Estimates for ideal, clean interfaces

ML-estimated r²SCAN+rVV10 gives monoclinic TaSe₃(101̄) with a tetragonal CoPt(100) overlayer a work of separation of 1.34 J/m².